Ca10Sr2Te9S3 (Cm) was studied in ML-r2SCAN+rVV10 (remark: without LO-TO splitting), where its top optical phonon equals 259 cm-1.
Within ML-r2SCAN+U, Mn2AsP3O12 (C2/c) (remark: without LO-TO splitting) is found to have a top optical phonon of 1203 cm-1.
Within ML-r2SCAN+rVV10, CuAu2F12 (P-1) (remark: without LO-TO splitting) is found to have a top optical phonon of 680 cm-1.
Within ML-r2SCAN+U, MnCa14TeO16 (Pmmm) (remark: without LO-TO splitting) is found to have a top optical phonon of 555 cm-1.
LaAsO4 (P6222) was studied in ML-r²SCAN (remark: without LO-TO splitting), where its top optical phonon equals 893 cm-1.
Within ML-r²SCAN, Mo2BaTe4 (P-1) (remark: without LO-TO splitting) is found to have a top optical phonon of 252 cm-1.
Ga2ScCsS5 (P1) was studied in ML-r2SCAN+rVV10 (remark: without LO-TO splitting), where its top optical phonon equals 415 cm-1.
Within ML-r2SCAN+rVV10, AgGdSe2 (I4_1md) (remark: without LO-TO splitting) is found to have a top optical phonon of 182 cm-1.
CsRbHf6O13 (Cm) was studied in ML-r²SCAN (remark: without LO-TO splitting), where its top optical phonon equals 812 cm-1.
Y(OH)2·H2O (P31c) was studied in ML-r²SCAN (remark: without LO-TO splitting), where its top optical phonon equals 3775 cm-1.
CuRa2O3 (Immm) was studied in ML-PBEsol+U (remark: without LO-TO splitting), where its top optical phonon equals 437 cm-1.
Ra2SiO4 (Pnma) was studied in ML-r²SCAN (remark: without LO-TO splitting), where its top optical phonon equals 920 cm-1.
Within ML-r2SCAN+rVV10, GaAl2Ag3Se6 (C2) (remark: without LO-TO splitting) is found to have a top optical phonon of 369 cm-1.
Within ML-HSEsol, ordered AlSb0.5P0.5 (R3) (remark: without LO-TO splitting) is found to have a top optical phonon of 429 cm-1.
Be2AlCr3Se8 (R-3m) was studied in ML-r²SCAN (remark: without LO-TO splitting), where its top optical phonon equals 454 cm-1.
Within ML-r²SCAN, ordered Ba3.5Ca0.5RuO6 (P2_1/c) (remark: without LO-TO splitting) is found to have a top optical phonon of 627 cm-1.